Estimated by a model fitted to DFT

1. monoclinic HfO2 (No. 14), Li_i–Si_Hf complex: estimated DFT-HSE06 (remark: shallow levels aren't counted) transition level above valence band (0/-1) 4.63 eV
2. 3C-SiC (No. 216), diffusion of Si-site S via Si vacancies, -2 charge state: surrogate DFT-r2SCAN migration barrier 4.33 eV